{"formula": "Be12Cr3SO24", "sg": "Pm", "xc": "ML-r2SCAN+rVV10", "mean electron mass [electron masses]": 12}
{"formula": "Cr2AsSe", "sg": "Imma", "xc": "ML-r2SCAN", "shear modulus [GPa]": 49}
{"formula": "LuScS2", "sg": "R-3m", "case": "(0001) surface", "xc": "ML-r2SCAN", "work function [eV]": 4.0}
{"formula": "1L SnS supported on Cr (110)", "xc": "ML-r2SCAN+rVV10", "unrelaxed work of separation [J/m²]": 4.2}
{"formula": "CaTiO3", "sg": "R-3", "case": "Ca on Ti's site, in the growth that favours it most", "xc": "ML-r2SCAN with HSE06 band edges", "remark": "further charges may be stable", "formation energy with Fermi level in mid gap [eV]": 1.7}
{"formula": "tin", "sg": "Fd-3m", "case": "iridium dissolved at low concentration", "xc": "ML-r2SCAN", "heat of solution from its element [eV]": 1.2}
{"formula": "a-Zn0.4Ba0.39Nb0.21O1.315", "xc": "ML-r2SCAN", "remark": "a learned potential made the glass", "static dielectric constant": 15}
{"formula": "NaMg2Al2PTe4", "sg": "P21", "xc": "ML-HSE06", "energy of formation [eV per atom]": -0.8}
{"formula": "Al2ZnP3Ru3", "sg": "P-62m", "case": "(10-11) facet", "xc": "ML-r2SCAN+rVV10", "work function [eV]": 4.7}
{"formula": "Ba2MoSe5", "sg": "Pna21", "xc": "ML-r2SCAN", "mean linear thermal expansion at 300 K [ppm/K]": 19}
{"formula": "GaPdSbO6", "sg": "P-31c", "case": "calculated at 300 K", "xc": "ML-r2SCAN", "isotopically pure lattice thermal conductivity [W/(m K)]": 19}
{"formula": "In0.5625Al0.4375As/In0.6875Al0.3125As0.625P0.375 on InP(110)", "xc": "ML-HSE06+SOC", "remark": "this method failed a lab check", "hole barrier from the first layer into the second [eV]": 0.1}
{"formula": "Sn2GeO4", "sg": "P-1", "case": "missing O atom", "xc": "ML-DD-RSH-CAM", "remark": "further charges may be stable", "transition level above valence band (+1/0) [eV]": 1.0}
{"formula": "HgxZn1−xSe (x = 0.1875)/Al0.4375Ga0.5625As0.5Sb0.5, pseudomorphic on GaAs(001)", "xc": "ML-HSE06+SOC", "remark": "this method failed a lab check", "hole barrier from the first layer into the second [eV]": -1.1}
{"formula": "dicalcium silicate", "sg": "I4/mmm", "case": "Sr atom occupying a Ca lattice site", "xc": "ML-r2SCAN with HSE06 band edges", "remark": "further charges may be stable", "transition level above valence band (+1/0) [eV]": 0.7}
{"formula": "K3OI", "sg": "Pm-3m", "case": "F atom occupying an O lattice site", "xc": "ML-HSE06", "remark": "further charges may be stable", "transition level above valence band (+1/0) [eV]": 2.3}